Machine-learning estimates, not calculations

[estimated hybrid DFT (HSE06)] β-Ga2O3 (C2/m, #12), Al–Cr complex (Al_Ga–Cr_i) (remark: shallow levels aren't counted): transition level above valence band (+3/+2) = 1.39 eV
[surrogate hybrid DFT (HSE06)] 3C-SiC (F-43m, #216), F–P complex (FSi–PSi) (remark: shallow levels aren't counted): transition level above valence band (+2/+1) = 1.33 eV
[ML-predicted hybrid DFT (HSE06)] polar orthorhombic HfO2 (Pca21, #29), Sr–Li complex (Sr_Hf–Li_i) (remark: shallow levels aren't counted): transition level above valence band (+2/+1) = 0.56 eV
[ML-hybrid DFT (HSE06)] wurtzite AlN (P63mc, #186), Ca–Ta complex (CaAl–TaAl) (remark: shallow levels aren't counted): transition level above valence band (+2/+1) = 0.19 eV
[surrogate hybrid DFT (HSE06)] monoclinic ZrO2 (P21/c), Cl on O's site next to Mo on Zr's site (remark: shallow levels aren't counted): transition level above valence band (+1/0) = 4.08 eV
[surrogate hybrid DFT (HSE06)] wurtzite GaN (P63mc), In on Ga's site next to Ta on Ga's site (remark: shallow levels aren't counted): transition level above valence band (+1/0) = 2.99 eV
[ML-predicted hybrid DFT (HSE06)] ordered Hf0.5Zr0.5O2 (Pc, #7), Li–Li complex (Li_Zr–Li_i), chemically ordered alloy (remark: shallow levels aren't counted): transition level above valence band (0/-2) = 1.42 eV
[estimated hybrid DFT (HSE06)] α-quartz SiO2 (P3221, #154), P–K complex (P_Si–K_i) (remark: shallow levels aren't counted): transition level above valence band (+2/0) = 4.36 eV
[estimated hybrid DFT (HSE06)] hexagonal BN, Hf–Mn complex (HfB–MnB) (remark: shallow levels aren't counted): transition level above valence band (+2/+1) = 0.61 eV
[ML-estimated hybrid DFT (HSE06)] HfSiO4 (I41/amd), Cd on Si's site next to a vacancy of O (remark: shallow levels aren't counted): transition level above valence band (0/-2) = 4.43 eV
[ML-predicted hybrid DFT (HSE06)] θ-Al2O3 (C2/m), vacancy of Al next to interstitial Na (remark: shallow levels aren't counted): transition level above valence band (+1/0) = 0.42 eV
[estimated hybrid DFT (HSE06)] diamond cubic Si, substitutional Se paired with vanadium in an interstitial position (remark: shallow levels aren't counted): transition level above valence band (+2/+1) = 0.12 eV